## InGa3O6 (P-1), Si on Ga's site
ML-r2SCAN with HSE06 band edges results
remark: further charges may be stable
trap level Et − Ev (+/0): 3.7 eV

## Immm Na2PtO2 (001)/P63/mmc MoSe2 (0001) junction
ML-r2SCAN+rVV10 results
remark: this method failed a lab check
W_sep: 0.5 J m-2